Estimates for ideal, clean interfaces

cubic TiN(100)/cubic HfRu(111) interface by ML-predicted r2SCAN+rVV10 → work of interfacial separation 2.63 J m⁻²
cubic YSb(100)/tetragonal Cu2CdSiTe4(001) interface by ML-predicted r2SCAN+rVV10 (remark: this method failed a lab check: work of separation) → work of interfacial separation 0.99 J m⁻²
Ti(0001) on NbC(001) (rock salt structure) by ML-predicted r2SCAN+rVV10 (remark: this method has passed no lab check, and failed one on pairs that react) → work of separation (WoS) 4.06 J m⁻²
AlB2-type YSi2(11-20)/orthorhombic PbBr2(001) interface by ML-predicted r2SCAN+rVV10 (remark: this method failed a lab check: work of separation) → work of interfacial separation 0.52 J m⁻²